Machine-learning estimates, not calculations

A complex of a nitrogen atom occupying an arsenic site and a vacant arsenic site in zinc-blende AlAs was studied in ML-HSE06 (remark: shallow levels aren't counted), where its thermodynamic +3/+1 level above the valence band equals 0.3 eV.

Be on Ga's site next to interstitial F in β-Ga2O3 was studied in ML-HSE06 (remark: shallow levels aren't counted), where its energy of the 0/-1 transition above the valence band top equals 1.57 eV.

Within ML-predicted HSE06, iron substituting for boron paired with a phosphorus atom occupying a nitrogen site in cubic BN (remark: shallow levels aren't counted) is found to have a ε(+2/+1) above the valence band maximum of 0.61 eV.

S at a site normally held by Si and a single Cl interstitial on neighbouring sites in 4H-SiC was studied in surrogate HSE06 (remark: shallow levels aren't counted), where its +3/+1 charge-state transition energy above the VBM equals 0.84 eV.